Machine-learning estimates, not calculations

antiferrodistortive SrTiO3, boron substituting for strontium paired with a niobium atom occupying a strontium site | surrogate HSE06 | binding energy for B_Sr(+1) + Nb_Sr(+2) → B_Sr–Nb_Sr(+3) 0.27 eV
C [Fd-3m], interstitial O next to interstitial vanadium (V, which isn't a vacancy) | ML-estimated hybrid DFT (HSE06) | binding energy (positive if they attract) (O_i(-2) + vanadium_i(+1) → O_i–vanadium_i(-1)) 4.31 eV
ferroelectric orthorhombic HfO2, first-neighbour pair formed by a single Sc atom replacing Hf and Te occupying one O site | ML-predicted HSE06 | binding energy (attraction positive) for Sc_Hf(+1) + Te_O(+6) → Sc_Hf–Te_O(+7) 2.14 eV
monoclinic Ga2O3, complex of Hf at a site normally held by Ga and a single F interstitial at nearest-neighbour separation | surrogate HSE06 (remark: shallow levels aren't counted) | energy of the +1/0 transition above the valence band top 0.8 eV
diamond cubic Si [Fd-3m], S in place of one Si atom next to a Na_i interstitial | ML-HSE06 | stabilization energy of the pair in S_Si(0) + Na_i(+1) + e⁻ → S_Si–Na_i(0) 0.78 eV
wurtzite AlN [P63mc], substitutional Nb on the Al site adjacent to Fe substituting for Al | ML-HSE06 | binding energy for E_F pinned at the conduction band's bottom 0.3 eV
Si2N2O [Cmc21], Li atom at an interstitial site beside Ga at a Si site | ML-predicted HSE06 (remark: shallow levels aren't counted) | thermodynamic +1/0 level above the valence band 0.12 eV
4H-SiC, defect pair of a Ti-on-Si substitution and a vanadium-on-Si substitution | estimated HSE06 | E_bind for (Ti_{Si}-vanadium_{Si})^- from Ti_{Si}^0 + vanadium_{Si}^- (positive if bound) 0.19 eV
B4 ZnO, complex of substitutional P on the O sublattice and the O vacancy | ML-HSE06 | complex binding energy for total charge +1 1.29 eV
bulk 2H-WSe2, interstitial Be atom directly beside the Ag-on-W substitution | surrogate HSE06 (remark: shallow levels aren't counted) | transition level above valence band (0/-1) 0.53 eV
zinc-blende InP [F-43m], 1NN complex of the Mg_In substitutional defect with an interstitial Cu atom | surrogate HSE06 | binding energy in the neutral charge state 1.83 eV
CaF2, Zr(i) in charge state +4, fluorite-type | surrogate r2SCAN | migration energy 3.07 eV
zinc-blende ZnS, +1 state of interstitially diffusing Ti | ML-HSE06 | migration barrier 1.34 eV
orthorhombic YF3, diffusing N interstitials in charge state +3 | surrogate r2SCAN | activation energy for migration 1.02 eV
monoclinic ZrO2, Sn replacing a Zr atom beside Ba replacing a Zr atom | surrogate HSE06 (remark: shallow levels aren't counted) | position of the -2/-4 level above the VBM 4.59 eV
anatase TiO2, nearest-neighbor pair of Y substituting for Ti and Li at a Ti site | estimated HSE06 (remark: shallow levels aren't counted) | 0/-1 ionization level above the VBM 1.28 eV
HfZrO4 [Pc], complex of one N atom in place of a host O atom and interstitial Cr at nearest-neighbour separation, an ordered alloy | ML-estimated HSE06 | binding energy associated with N_O(-1) + Cr_i(-2) → N_O–Cr_i(-3) -0.05 eV
rhombohedral LaAlO3, Ca on La's site next to Fe on Al's site | surrogate HSE06 | binding energy (positive if they attract) (Ca_La(0) + Fe_Al(+2) → Ca_La–Fe_Al(+2)) 0.3 eV
α-quartz GeO2 [P3121], Lu_Ge-Mg_Ge pair | surrogate HSE06 (remark: shallow levels aren't counted) | +1/0 charge-state transition energy above the VBM 1.41 eV
α-quartz SiO2, first-neighbour pair formed by the V_Si defect and the Sr_Si substitutional defect | surrogate HSE06 (remark: shallow levels aren't counted) | thermodynamic -1/-2 level above the valence band 3.57 eV
Y2O3 [Ia-3], migration of interstitial Co, bixbyite, charge +2 | ML-estimated r2SCAN | kinetic barrier to long-range diffusion 1.09 eV
wurtzite GaN, complex of a K atom occupying a Ga site and Mn in place of one Ga atom | ML-HSE06 | binding energy (attraction positive) for K_Ga(-2) + Mn_Ga(-1) → K_Ga–Mn_Ga(-3) -0.8 eV
zinc-blende GaSb, Al on Ga's site next to Ta on Ga's site | estimated HSE06 | binding energy for E_F pinned at the valence band's top 0.02 eV
α-Al2O3, C on Al's site next to Re on Al's site | ML-HSE06 | complex binding energy with E_F at the valence band's top -1.14 eV
bromellite (BeO), Te_O substitutional defect immediately neighbouring one Li atom in place of a host Be atom | surrogate HSE06 | binding energy for Li_Be(-1) + Te_O(-2) → Li_Be–Te_O(-3) -0.49 eV
β-Si3N4 [P63/m], complex of substitutional Ca on the Si site and Si at a site normally held by N at nearest-neighbour separation | ML-estimated HSE06 | binding energy evaluated at the valence band's top 6.42 eV
MgO [Fm-3m], Cl interstitial in the +3 charge state, rock-salt | ML-r2SCAN | migration barrier 1.68 eV
cubic BAs [F-43m], interstitial B atom next to In on the B sublattice | surrogate HSE06 | charge-neutral pair binding energy 0.3 eV
bulk hexagonal BN, In_B-Ti_B pair | estimated HSE06 | equilibrium binding energy at mid-gap 0.42 eV
GaAs, vanadium at an interstitial site paired with lithium at an interstitial site | estimated HSE06 hybrid DFT | binding energy (positive if they attract) (Li_i(+1) + vanadium_i(+1) → Li_i–vanadium_i(+2)) -0.07 eV
YOF [R-3m], interstitial As diffusion, rhombohedral, charge +3 | ML-predicted HSE06 | migration energy 1.85 eV
InGaZnO4 [P2/m], complex of scandium at a zinc site and yttrium on the indium site, an ordered alloy | ML-estimated HSE06 | binding energy associated with Sc_Zn(+1) + Y_In(0) → Sc_Zn–Y_In(+1) 0.09 eV